Estimates, from a fitted model

# ML-estimated band gap [electron volts]; ML-estimated static dielectric constant
YN0.96S0.04: 1.88 62
O<sub>12</sub>P<sub>2</sub>W<sub>3</sub>: 1.51 13.9
Na<sub>6</sub>S<sub>7</sub>Si<sub>2</sub>: 3.69 8.2
SrHf0.16Ti0.84O3: 3.26 232
AgCs: 2.31 8.2
RbS<sub>3</sub>TmZn: 3.33 10.6
O<sub>5</sub>WZr: 3.80 16.3
CCd<sub>3</sub>Sb: 0.57 25.0
Sb<sub>2</sub>Se<sub>0.2</sub>S<sub>2.8</sub>: 1.58 77
OTe<sub>0.85</sub>Se<sub>0.15</sub>: 2.41 22.1
Mg<sub>2.95</sub>Cu<sub>0.05</sub>P<sub>2</sub>O<sub>8</sub>: 5.25 5.4
CdGeSe<sub>4</sub>Sr: 2.45 11.0
Fe<sub>2</sub>S<sub>3</sub>Sr: 0.21 16.7
Hf0.23Se2Ti0.77: 0.10 66
Sn<sub>0.08</sub>Ti<sub>0.92</sub>Se<sub>2</sub>: 0.07 57
Na6LaFe3O9: 2.38 13.2